Estimates for ideal, clean interfaces

When Pm-3m PrCd(110) on Fm-3m Pd(111) is calculated with estimated r2SCAN+rVV10, the interfacial work of separation is 3.79 J m-2.
When SmSI(0001) [R-3m] covered by BaO(100) [Fm-3m] is calculated with estimated r2SCAN+rVV10, the interfacial work of separation is 0.33 J m-2.
When GdSb(100) [Fm-3m] covered by Fe(100) [Im-3m] is calculated with estimated r2SCAN+rVV10, the interfacial work of separation is 2.57 J m-2.
When LiO(10-12) [P63/mmc] covered by AuZn(110) [Pm-3m] is calculated with estimated r2SCAN+rVV10 (remark: this method failed a lab check: work of separation), the interfacial work of separation is 2.41 J m-2.